Estimated by a model fitted to DFT

With ML-r2SCAN+rVV10, we obtain for the La(111)–Y-terminated YB2(0001) interface (remark: this method has passed no lab check, and failed one on pairs that react) an interface separation energy of 1.73 J m-2.
With ML-r2SCAN+rVV10, we obtain for P6_3/mcm Zr5Ge3(10-10) on top of Fm-3m NbC(100) a work of separation per unit area of 3.28 J m-2.
With ML-r2SCAN+rVV10, we obtain for Fm-3m SrO(100) on top of P4_2/mnm GeO2(100) a work of separation per unit area of 0.61 J m-2.
Calculations on Pnma Pd3B(001) on top of Pm-3m TiRu(110) with ML-r2SCAN+rVV10 yield a work of separation per unit area of 4.18 J m-2.
With ML-r2SCAN+rVV10, we obtain for R-3m CdCl2(0001) on top of P-3m1 AgScSe2(10-10) a work of separation per unit area of 0.2 J m-2.
With ML-r2SCAN+rVV10, we obtain for Cu(111) on GaPO4(01−12) (berlinite structure) (remark: this method failed a lab check: a work of adhesion's change between two substrates) an interface separation energy of 0.88 J m-2.
With ML-r2SCAN+rVV10, we obtain for Pnma Pd3B(001) on top of Fm-3m K2S(110) (remark: this method failed a lab check: work of separation) a work of separation per unit area of 1.18 J m-2.
Calculations on I4/mmm MoSi2(001) on top of I4_1/a CaZnF4(001) with ML-r2SCAN+rVV10 (remark: this method failed a lab check: work of separation) yield a work of separation per unit area of 0.69 J m-2.
Calculations on R-3m Y2C(0001) on top of P6_3/mmc C(0001) with ML-r2SCAN+rVV10 yield a work of separation per unit area of 1.44 J m-2.
With ML-r2SCAN+rVV10, we obtain for Cmcm BaCu4S3(010) on top of R-3c Al6Ge5(11-20) a work of separation per unit area of 0.82 J m-2.
Calculations on F-43m BeSe(110) on top of F-43m LuNiSb(110) with ML-r2SCAN+rVV10 yield a work of separation per unit area of 0.81 J m-2.
With ML-r2SCAN+rVV10, we obtain for P6_3/mmc Ti(0001) on top of R-3m Sr2NI(0001) (remark: this method failed a lab check: work of separation) a work of separation per unit area of 0.85 J m-2.
Calculations on R32 Ni3S2(10-11) on top of Fm-3m KCl(100) with ML-r2SCAN+rVV10 (remark: this method failed a lab check: work of separation) yield a work of separation per unit area of 0.32 J m-2.
With ML-r2SCAN+rVV10, we obtain for the Au(001)–CaO(001) interface (remark: this method failed a lab check: a work of adhesion's change between two substrates) an interface separation energy of 0.91 J m-2.
With ML-r2SCAN+rVV10, we obtain for C2/m Hf2Te(001) on R-3m KErS2(10-11) (remark: this method failed a lab check: work of separation) a work of separation per unit area of 0.79 J m-2.
Calculations on P63/mmc Ru2B3(10-10) on Fm-3m Ni(110) with ML-r2SCAN+rVV10 yield a work of separation per unit area of 4.15 J m-2.
With ML-r2SCAN+rVV10, we obtain for I4/mmm Gd2BiO2(103) on top of P-6m2 NbN(10-12) a work of separation per unit area of 2.73 J m-2.
Calculations on Pnma PtGe(011) on top of Immm K2PtS2(011) with ML-r2SCAN+rVV10 (remark: this method failed a lab check: work of separation) yield a work of separation per unit area of 0.85 J m-2.
With ML-r2SCAN+rVV10, we obtain for Cmcm ScGe(111) on top of Pnma PdSi(011) a work of separation per unit area of 2.02 J m-2.
With ML-r2SCAN+rVV10, we obtain for Fd-3m ZnCr2O4(111) on top of P6_3/mmc MoTe2(0001) a work of separation per unit area of 0.37 J m-2.
With ML-r2SCAN+rVV10, we obtain for P4/mmm Sr2Nb5O9(001) on top of P6_3mc KSnAs(10-10) (remark: this method failed a lab check: work of separation) a work of separation per unit area of 0.75 J m-2.
Calculations on the Li(110)–C54-type TiSi2(111) interface with ML-r2SCAN+rVV10 (remark: this method has passed no lab check, and failed one on pairs that react) yield an interface separation energy of 1.78 J m-2.
Calculations on R3m NiS(11-20) on top of Fm-3m ZrC(100) with ML-r2SCAN+rVV10 yield a work of separation per unit area of 1.52 J m-2.
With ML-r2SCAN+rVV10, we obtain for P63/mmc Ti2GaC(0001) on Fd-3m Ge(111) (remark: this method failed a lab check: work of separation) a work of separation per unit area of 3.4 J m-2.
Calculations on Im-3m Ta(110) on R-3m B(11-20) with ML-r2SCAN+rVV10 (remark: this method failed a lab check: work of separation) yield a work of separation per unit area of 4.04 J m-2.
With ML-r2SCAN+rVV10, we obtain for Fm-3m ThP(100) on top of Pm-3m PrMg(100) a work of separation per unit area of 1.48 J m-2.
Calculations on C2/m NbSb2(10-1) on top of P-3m1 Ag2F(10-10) with ML-r2SCAN+rVV10 yield a work of separation per unit area of 1.1 J m-2.
Calculations on Fd-3m Pd13Te3(100) on top of Fm-3m Cu(100) with ML-r2SCAN+rVV10 yield a work of separation per unit area of 3.03 J m-2.
With ML-r2SCAN+rVV10, we obtain for P6_3/mmc Ru(10-10) on top of P-6m2 ZrTe(10-10) a work of separation per unit area of 2.28 J m-2.
With ML-r2SCAN+rVV10, we obtain for the RuAl(110)–B-terminated Mo2B(001) interface (remark: this method has passed no lab check, and failed one on pairs that react) an interface separation energy of 4.48 J m-2.
With ML-r2SCAN+rVV10, we obtain for Pm-3n Nb3Au(111) on R-3m HgIn(10-14) a work of separation per unit area of 2.65 J m-2.
With ML-r2SCAN+rVV10, we obtain for Cmcm CaAg(111) on top of Ibam V6Si5(010) a work of separation per unit area of 2.11 J m-2.